Approximate values from a learned model for materials that may not exist (not simulated directly)

[ML-r²SCAN] a-Bi11Si37Zr52 (remark: a learned potential made the glass): formation energy = -0.53 eV/atom
[ML-r²SCAN] Sc5Si3 [C2/m]: bulk modulus = 90 GPa
[ML-GGA-PBEsol] Mn2CoGa7Sb10 [P-4m2]: bulk modulus = 56 GPa
[ML-r²SCAN] C10H14LiN5O3 [P-1]: electron effective mass = 8.4 electron masses
[ML-r²SCAN+rVV10 with HSE06 band edges] PbFCl-type LaSF (001) on trigonal SiO2 (01-11): valence offset (film less substrate) = 2.00 eV
[ML-r²SCAN+rVV10] Fm-3m CaTe(100) on Pm-3m LaZn(110), fit 2 (remark: this method failed a lab check): work of separation = 0.87 J/m²
[ML-r²SCAN+rVV10] H25C23 (71-2) [Cm]: ionization energy = 4.49 eV
[ML-r²SCAN] Na8Th3HfTe12 (26-1) [C2]: surface energy = 0.33 J/m²
[ML-r²SCAN] a-Co72Nb17Si11 (remark: a learned potential made the glass; the modulus is about 15% above a fully relaxed glass's): Young's modulus = 167 GPa
[ML-r²SCAN] SrIrCu2 [R-3m]: plasma frequency = 4.00 eV
[ML-r²SCAN] NiGaSi [P4/nmm]: shear modulus = 53 GPa
[an ML model of a learned potential] non-crystalline LaAlTiOxNy (La:Al:Ti = 58:38:4, O:N = 83:17): density = 5.11 g/cm³
[ML-r²SCAN+rVV10] Ni3Pb3Bi4 (103) [I4/m]: surface energy = 0.59 J/m²
[ML-r²SCAN with HSE06's shift] amorphous Sb38Si11Se33Te18 (remark: a learned potential made the glass; this method failed a lab check): estimated Tauc gap = 0.91 eV
[ML-r²SCAN] Ru5ZnGa6 [P-62m]: shear modulus = 80 GPa
[ML-r²SCAN] Sc2Ir3Sn [Cmmm]: phonon-limited resistivity at 300 K = 15.9 μΩ cm